compound & symmetry & method & imaginary dielectric function ε$_2$ (interband only) at 1.25 eV \\
\hline
Au4 Rh1 & I4/m & ML-DFT-r2SCAN & 39.6 \\
Pt2AgGe4 & R-3m & ML-DFT-r2SCAN & 32.7 \\